crystal, symmetry, functional, result
hexagonal Co5VTe4Se2, "P63mc, no. 186", ML-r²SCAN, real permittivity ε′ at 633 nm 4.3
tetragonal La3TaRu2 intermetallic, "P4/mmm, no. 123", ML-r²SCAN, −ε′/ε″ (633 nm) 0.11
hexagonal PdCuP (palladium copper phosphide), "P-62m, no. 189", ML-r²SCAN, logarithmic derivative of the magnetic moment with respect to volume 2.73
triclinic Mn7NbSi3Ni3Ru4, "P1, no. 1", ML-r²SCAN, interband ε2 at 3 eV 19.0
tetragonal samarium oxyiodide, "P4/nmm, no. 129", ML-r²SCAN+rVV10, electron eff. mass (ab plane) 1.20 m₀
orthorhombic C8H16Cl4Se4Sn, "Cmcm, no. 63", ML-r²SCAN+rVV10, Debye temperature TD 235 K
Im-3m W(110) on Cmcm LaRh(010), -, ML-r²SCAN+rVV10, Φ(film) − Φ(substrate) 2.16 eV
tetragonal ZrPd4In3 intermetallic, "P4/mmm, no. 123", ML-r²SCAN, DOS at EF 0.401 per eV per atom
MnScCrS4, P-4m2, ML-r²SCAN, Curie–Weiss θ -169 K
tetragonal BaZnH4 (barium zinc hydride), "I41/amd, no. 141", ML-r²SCAN shifted to the HSE06 gap, Abbe value 19.7
W6As2O, C2/m, ML-r²SCAN, reflectance at a wavelength of 450 nm 51.8 %
tetragonal W4Tl9CeSe6S8, "I4/m, no. 87", ML-r²SCAN+rVV10, average speed of sound 1.44 km s⁻¹
monoclinic FeY6Si2O14, "C2/m, no. 12", ML-r²SCAN shifted to the HSE06 gap, birefringence in the long-wavelength limit 0.030
orthorhombic KLiAl2O9As2, "Pnma, no. 62", ML-r²SCAN, maximum longitudinal phonon frequency at the Gamma point 1022 cm⁻¹
trigonal AlGeSe3, "P-31m, no. 162", ML-r²SCAN and r²SCAN+rVV10, ionic part of the relative permittivity 3.93
Ag2La7In2, Immm, ML-r²SCAN, elastic constant C44 17.0 GPa